Q: What does ML-r2SCAN+rVV10 with HSE06 band edges give for I4/mmm Dy2O2Te(101) on P63/mmc CuScO2(10-10) (remark: 4f levels left out)?
A: The valence offset (film less substrate) is 1.75 eV.

Task: estimate the ML-DFT (r2SCAN) result for BiSc4Te3 (P6_3/mmc, No. 194).
Answer: shear modulus 37.2 GPa

Q: What does ML-r2SCAN+rVV10 give for paired Li-on-V and V-on-Li antisites in Rb2LiVS4 (Fddd, No. 70) (charge: 0)?
A: The energy to exchange two nearby atoms is 2.52 eV.

Task: estimate the ML-hybrid DFT (HSE06) result for Li2Mo2Se3 (P-1, No. 2).
Answer: predicted band gap 1.84 eV

Task: estimate the ML-r2SCAN on a learned potential's paths result for interstitial H diffusion in Pr(HF)(GaF4)2F (P2_1/m, No. 11) (ion charge: 1, path: the easiest).
Answer: migration barrier 0.41 eV

Q: What does ML-r2SCAN with HSE06 band edges give for a film of PdSn on GaSb(110) (remark: this method failed a lab check)?
A: The electron barrier is 0.40 eV.

Q: What does ML-r2SCAN+rVV10 with HSE06 band edges give for the VN(100)/Ba2ZnAs2(010) interface (remark: this method failed a lab check)?
A: The electron barrier is 0.49 eV.

Task: estimate the ML-DFT (r2SCAN) result for BiCu3S3 (R-3).
Answer: predicted band gap 0.87 eV

Q: What does ML-hybrid DFT (HSE06) give for LiGaGe2Si5As2 (P1, No. 1)?
A: The predicted band gap is 1.03 eV.

Task: estimate the ML-r2SCAN+rVV10 result for a TiRu(111)/K2HgO2(001) junction (remark: this method failed a lab check).
Answer: work of separation 2.67 J/m²

Task: estimate the ML-hybrid DFT (HSE06) result for the (051) facet of K(NH3)2NH2 (C222_1, No. 20) (from the bulk band edges).
Answer: ionization potential 4.50 eV

Task: estimate the ML-r2SCAN+rVV10 result for cesium hexabromoplatinate (Fm-3m, No. 225).
Answer: shear modulus 8.7 GPa

Task: estimate the ML-r2SCAN+rVV10 result for amorphous Ge0.64Se0.2Sb0.16 (remark: a learned potential made the glass).
Answer: density 5.27 g/cm³

Task: estimate the ML-r2SCAN+rVV10 on a learned potential's paths result for Ag vacancy hopping in SrTbAgTe3 (Cmcm, No. 63) (ion charge: 1, path: the easiest).
Answer: migration barrier 1.19 eV

Q: What does ML-DFT (r2SCAN) give for BaZrMo8O27 (Cc, No. 9)?
A: The predicted band gap is 2.90 eV.

Task: estimate the ML-DFT (r2SCAN) result for the (011) facet of TiV2Ga (Cmcm, No. 63).
Answer: work function 4.03 eV

Q: What does ML-DFT (r2SCAN) give for Sr2AgBiO6 (P2_1/c, No. 14) (remark: without LO-TO splitting)?
A: The highest zone-center phonon is 622 cm-1.

Q: What does ML-r2SCAN+rVV10 give for P63/mmc Ti2GaC(0001) on Pm-3m BaSnO3(110), fit 2 (remark: this method failed a lab check)?
A: The work of separation is 4.56 J/m².

Q: What does ML-DFT (r2SCAN) give for Nb5V3Si6Ru5 (C2/m, No. 12)?
A: The predicted band gap is 0.00 eV.

Q: What does ML-r2SCAN+rVV10 with HSE06 band edges give for a film of SrBiO3(010) on LaBr3(10-11)?
A: The valence offset (film less substrate) is 1.04 eV.

Task: estimate the ML-DFT (r2SCAN) result for largely disordered Sb on amorphous ZrO2 with 7 O/nm² between them (remark: a learned potential made the glass).
Answer: unrelaxed work of separation 2.50 J/m²

Q: What does ML-DFT (r2SCAN) give for crystalline Lu in contact with a-HfO2, with 2 interfacial O atoms per nm² (remark: a learned potential made the glass)?
A: The unrelaxed work of separation is 4.80 J/m².

Task: estimate the ML-DFT (r2SCAN) result for the (011) surface of SiSnBi4Sb2S12 (P21/m).
Answer: adsorption energy of H by r2SCAN 0.36 eV

Task: estimate the ML-r2SCAN on a learned potential's paths result for Be vacancy hopping in ScBe2 (I4_1/amd, No. 141) (path: the easiest).
Answer: migration barrier 0.84 eV

Task: estimate the ML-DFT (r2SCAN) result for the (01-18) facet of Na3CuSe2 (R-3c, No. 167) (from the bulk band edges).
Answer: ionization potential 3.97 eV

Q: What does ML-DFT (r2SCAN) give for RbNaTiTeO6 (I4_122, No. 98)?
A: The shear modulus is 69 GPa.

Q: What does ML-HSEsol give for Ba8Hg8OS15 (P1, No. 1)?
A: The predicted band gap is 2.92 eV.

Q: What does ML-r2SCAN+rVV10, averaged at 300 K give for Bi4SiTe7 (P-3m1, No. 164)?
A: The mean hole mass is 0.34 mₑ.

Q: What does ML-r2SCAN+rVV10 with HSE06 band edges give for Fm-3m MgS(100) on P63/mmc WS2(0001)?
A: The valence offset (film less substrate) is -0.51 eV.

Task: estimate the ML-DFT (r2SCAN) result for NbW in contact with a-HfO2 (remark: a learned potential made the glass).
Answer: unrelaxed work of separation 3.05 J/m²

Q: What does ML-r2SCAN with HSE06 band edges give for O_Ca in rankinite (tricalcium disilicate) (in the growth that favours it most) (remark: further charges may be stable)?
A: The formation energy with Fermi level in mid gap is 2.40 eV.

Q: What does ML-hybrid DFT (HSE06) give for CsYGeS4 (P2_1, No. 4)?
A: The predicted band gap is 3.54 eV.